Estimates for ideal, clean interfaces

hexagonal Yb3Si5 (10-11) on top of trigonal SiTe2 (10-10); ML-predicted r²SCAN+rVV10; work of separation 1.7 J m-2
chalcopyrite ZnSnSb2 (110) on top of tetragonal HgCdTe2 (100) [zincblende (110)]; ML-predicted r²SCAN+rVV10; work of separation 0.9 J m-2
hcp Er (0001) on top of hexagonal CaIn2P2 (0001); ML-predicted r²SCAN+rVV10 (remark: this method failed a lab check: work of separation); work of separation 2.5 J m-2
trigonal Ti2O (01-11) on top of MAX-phase Zr2InN (0001); ML-predicted r²SCAN+rVV10; work of separation 3.3 J m-2
B2 HoMg (110) on top of orthorhombic Ir2Si (010); ML-predicted r²SCAN+rVV10; work of separation 3.9 J m-2
Fd-3m MgCu2(110) on P-3m1 CaZn2As2(10-11); ML-predicted r²SCAN+rVV10 (remark: this method failed a lab check: work of separation); work of separation 1.6 J m-2
P-3m1 ZrS2(0001) on Pnma Rb2ZnCl4(001); ML-predicted r²SCAN+rVV10; work of separation 0.2 J m-2
P-3m1 Co2AlSi2(01-11) on Fm-3m NaBr(100); ML-predicted r²SCAN+rVV10 (remark: this method failed a lab check: work of separation); work of separation 0.3 J m-2
F-43m BeTe(110) on I-42d CuAlSe2(110); ML-predicted r²SCAN+rVV10; work of separation 1.2 J m-2
fcc Co (111) on top of bcc Cs (111); ML-predicted r²SCAN+rVV10; work of separation 0.9 J m-2
rock-salt NdTe (100) on top of cubic CdSe (110); ML-predicted r²SCAN+rVV10 (remark: this method failed a lab check: work of separation); work of separation 0.7 J m-2
P63/mmc LiO(11-20) on Pnma MoO3(100); ML-predicted r²SCAN+rVV10; work of separation 0.7 J m-2
hexagonal Hf (10-11) on top of bcc Mo (111); ML-predicted r²SCAN+rVV10; work of separation 4.3 J m-2
hexagonal Zr (0001) on top of rhombohedral CuAlO2 (11-20); ML-predicted r²SCAN+rVV10 (remark: this method failed a lab check: work of separation); work of separation 2.2 J m-2
hexagonal Hf5Ge3 (10-10) on top of cubic BaO (100); ML-predicted r²SCAN+rVV10 (remark: this method failed a lab check: work of separation); work of separation 1.8 J m-2
tetragonal MoO2 (100) on top of β-Lu2Si2O7 (010); ML-predicted r²SCAN+rVV10 (remark: this method failed a lab check: work of separation); work of separation 0.9 J m-2
Pt (001) deposited on fluorite-type BaF2 (111); ML-predicted r²SCAN+rVV10 (remark: this method failed a lab check: a work of adhesion's change between two substrates); work of separation 0.6 J m-2
cubic MgAg (110) on top of trigonal NiTe2 (0001); ML-predicted r²SCAN+rVV10; work of separation 1.2 J m-2
Pm-3m TiRu(100) on Immm V3B4(110); ML-predicted r²SCAN+rVV10; work of separation 5 J m-2
C15 YPt2 (110) on top of L12 NbIr3 (110); ML-predicted r²SCAN+rVV10; work of separation 4.8 J m-2
B2 VTc (111) on top of hexagonal V2AlC (0001); ML-predicted r²SCAN+rVV10; work of separation 5 J m-2
rock-salt InTe (100) on top of tetragonal Cu2HgSiTe4 (110); ML-predicted r²SCAN+rVV10 (remark: this method failed a lab check: work of separation); work of separation 0.4 J m-2
orthorhombic IrGe (001) on top of monoclinic Al2O3 (100); ML-predicted r²SCAN+rVV10 (remark: this method failed a lab check: work of separation); work of separation 0.5 J m-2
cubic Na2S (111) on top of orthorhombic BaTiO3 (010); ML-predicted r²SCAN+rVV10; work of separation 0.5 J m-2
cubic TiRu (100) on top of orthorhombic BaSiN2 (010); ML-predicted r²SCAN+rVV10 (remark: this method failed a lab check: work of separation); work of separation 1.2 J m-2
I-4 BAsO4(100) on I41/a BaAu2O4(112); ML-predicted r²SCAN+rVV10; work of separation 1.6 J m-2
rhombohedral NdAlO3 (0001) on top of orthorhombic BaCO3 (100); ML-predicted r²SCAN+rVV10; work of separation 1.1 J m-2
trigonal Ta2C (01-11) on top of tetragonal V3B2 (100); ML-predicted r²SCAN+rVV10; work of separation 5.4 J m-2
cubic ScAl3 (110) on top of tetragonal V8N (110); ML-predicted r²SCAN+rVV10; work of separation 4.1 J m-2
trigonal TiTe2 (0001) on top of cubic PrB6 (111); ML-predicted r²SCAN+rVV10; work of separation 0.5 J m-2
trigonal V6C5 (0001) on top of trigonal CaMg2As2 (0001); ML-predicted r²SCAN+rVV10 (remark: this method failed a lab check: work of separation); work of separation 1.6 J m-2
hexagonal Ta2AlC (0001) on top of bcc Ra (100); ML-predicted r²SCAN+rVV10; work of separation 1.5 J m-2